Cs2Na3Ge2Cl9 is characterized by a room-temperature ML-estimated electron effective mass of 0.56 m_e.